Surrogate-model predictions

compound & space group & system & functional & result \\
\hline
GaP & F-43m & Br interstitial in charge state +1, zinc-blende & ML-predicted r2SCAN & kinetic barrier to long-range diffusion 1.22 eV \\
ZrO2 & P42/nmc & Cl hopping via vacancies, tetragonal, on O's site, paired with a vacancy of O, charge +1 & estimated r2SCAN & activation energy for migration 3.52 eV \\
GaAs & F-43m & 0 state of interstitial Ta atoms, zinc-blende & surrogate HSE06 & energy barrier for diffusion (excluding formation) 1.76 eV \\
AlAs & F-43m & vacancy-mediated I diffusion, zinc-blende, on As's site, paired with a vacancy of As, charge -1 & estimated r2SCAN & migration enthalpy 3.09 eV \\
Y2O3 & - & mobile interstitial Si with charge +2, bixbyite & ML-estimated r2SCAN & diffusion barrier 1.51 eV \\
ZnTe & - & interstitial Cu in the +2 charge state, zinc-blende & ML-r2SCAN & migration energy 0.36 eV \\
YOF & R-3m & Au interstitial in the -1 charge state, rhombohedral & estimated r2SCAN & migration enthalpy 1.46 eV \\
4H-SiC & - & vacancy-assisted As on Si sites (with V_Si) [+2] & estimated r2SCAN & energy barrier for diffusion (excluding formation) 6.08 eV \\
GeO2 & P42/mnm & Pd_i, q = +1, rutile & surrogate r2SCAN & activation energy for migration 0.36 eV \\
CoSi2 & - & Mn_Si + V_Si complex, fluorite-type & ML-estimated r2SCAN & migration enthalpy 1.89 eV \\
TaN & - & La substituting Ta and migrating via a Ta vacancy, WC-type & ML-predicted r2SCAN & migration barrier 4.21 eV \\
Ga2O3 & C2/m & silicon migration by the interstitial mechanism, β-phase, charge 0 & ML-predicted r2SCAN & migration enthalpy 0.66 eV \\